rhombohedral Ba3(AsO4)2 [R-3m], gadolinium substituting for barium (GdBa), in the growth that favours it most
functional: ML-r2SCAN with HSE06 band edges
remark: further charges may be stable
defect formation energy at mid-gap: 0.58 eV

rhombohedral BaSrF4 [R-3m], lithium at an interstitial site (Li_i), in the growth that favours it most
functional: ML-r2SCAN with HSE06 band edges
remark: further charges may be stable
defect formation energy at mid-gap: -1.79 eV

HgSiS3 [P21/c], Ti on Hg's site, in the growth that favours it most
functional: ML-r2SCAN+rVV10 with HSE06 band edges
remark: further charges may be stable
defect formation energy at mid-gap: 1.09 eV

TlAl3N4 [P-43m], Al vacancy, in the growth that favours it most
functional: ML-r2SCAN with HSE06 band edges
remark: further charges may be stable
defect formation energy at mid-gap: 6.39 eV

Cu2In2Te3S [C2], Ga on Cu's site, in the growth that favours it most
functional: ML-r2SCAN+rVV10 with HSE06 band edges
remark: further charges may be stable
defect formation energy at mid-gap: 1.24 eV

rhombohedral Bi2Te2Se [R-3m], hydrogen at an interstitial site (H_i), in the growth that favours it most
functional: ML-r2SCAN+rVV10 with HSE06 band edges
remark: further charges may be stable
defect formation energy at mid-gap: 1.51 eV

monoclinic Bi2O3 [P21/c], chlorine substituting for oxygen (ClO), in the growth that favours it most
functional: ML-r2SCAN with HSE06 band edges
remark: further charges may be stable
defect formation energy at mid-gap: 1.41 eV

monoclinic LiNbVCuSiS7 [C2/c], indium substituting for copper (In_Cu), in the growth that favours it most
functional: ML-r2SCAN+rVV10 with HSE06 band edges
remark: further charges may be stable
defect formation energy at mid-gap: 0.76 eV